| Crystal | Symmetry | Functional | Poisson's coefficient ν |
|---|---|---|---|
| Ba<sub>2</sub>NbZn<sub>6</sub>Cr<sub>7</sub>O<sub>22</sub> | Cmcm | ML-DFT-r2SCAN | 0.314 |
| Pr2Si3NiSn3Ir | P1 | ML-DFT-r2SCAN | 0.302 |
| MnZrTe<sub>4</sub> | C2/m | ML-r2SCAN+rVV10 | 0.292 |
| VRu<sub>2</sub>Zn | P4/mmm | ML-DFT-r2SCAN | 0.312 |
| (NH<sub>4</sub>)<sub>2</sub>CrO<sub>4</sub> | Amm2 | ML-r2SCAN+rVV10 | 0.321 |
| ZrNi9Sn2 | P4/mmm | ML-DFT-r2SCAN | 0.299 |
| MnIrBe<sub>2</sub> | Fm-3m | ML-DFT-r2SCAN | 0.269 |
| MgIn<sub>2</sub>F<sub>4</sub> | C2/c | ML-DFT-r2SCAN | 0.293 |
| lithium tetrachlorogallate | I-4 | ML-r2SCAN+rVV10 | 0.257 |
| ScAl<sub>2</sub>Co<sub>3</sub> | P4/mmm | ML-DFT-r2SCAN | 0.204 |
| C<sub>12</sub>H<sub>22</sub>O<sub>2</sub> | P2<sub>1</sub> | ML-r2SCAN+rVV10 | 0.277 |
| Zr<sub>2</sub>Pd<sub>2</sub>CuPtIn<sub>2</sub> | P-4m2 | ML-DFT-r2SCAN | 0.400 |
| NbTcBe<sub>4</sub> | P6<sub>3</sub>mc | ML-DFT-r2SCAN | 0.185 |
| CuH<sub>3</sub>B<sub>5</sub>O<sub>3</sub>S | P-1 | ML-DFT-r2SCAN | 0.266 |
| Sc<sub>2</sub>RuZn<sub>8</sub> | P4/mmm | ML-DFT-r2SCAN | 0.312 |
| Zn<sub>6</sub>BSb<sub>4</sub>PSe<sub>4</sub>S<sub>16</sub> | P-4n2 | ML-DFT-r2SCAN | 0.254 |
| SmRhAl | Pnma | ML-DFT-r2SCAN | 0.353 |
| La<sub>2</sub>YC<sub>2</sub> | P-3m1 | ML-DFT-r2SCAN | 0.338 |
| Ba2ZnPtO6 | Fm-3m | ML-DFT-r2SCAN | 0.305 |
| TeSe<sub>4</sub> | Cc | ML-r2SCAN+rVV10 | 0.299 |
| PrAl4In3Si3O18 | Cm, no. 8 | ML-DFT-r2SCAN | 0.307 |
| Mn<sub>2</sub>Pd | Cmcm | ML-DFT-r2SCAN | 0.291 |
| VCoAlB6 | Pbam | ML-DFT-r2SCAN | 0.206 |
| ZnMnCr<sub>2</sub>F<sub>8</sub> | C2/m | ML-r2SCAN+U | 0.360 |